Values estimated by a neural network for real and hypothetical materials (not calculations):

With ML-r2SCAN meta-GGA, we obtain for FrBSeS in I2_12_12_1, #24 (T/K = 300) a lattice thermal conductivity of 0.6 W/(m K). With ML-r2SCAN+U shifted to the HSE06 gap, we obtain for Ca2(NO4)Cl in C2/c, #15 a birefringence at long wavelengths of 0.06. With ML-r2SCAN meta-GGA, we obtain for Y2NbGa4Ge3 in P-4m2, #115 a unscreened plasma energy of free electrons of 3.4 eV. Calculations on Li3Mo8N12 in C2/m, #12 with ML-r2SCAN meta-GGA yield a largest atomic moment of 0.38 μB. Calculations on Y3ScS4 in Cmmm, #65 with ML-r2SCAN meta-GGA yield a lowest plasmon of 3 eV. Calculations on Mg3SiO in Pm-3m with ML-r2SCAN+rVV10 yield a longitudinal sound speed of 8.3 km/s. With ML-r2SCAN meta-GGA, we obtain for MgMn3ZnO8 in C2/m, #12 a vibrational free energy (1000 K) of -158 meV/atom. With ML-r2SCAN meta-GGA, we obtain for Ag5Zn6Rh in C2/m a reflectance (450 nm) of 58 %.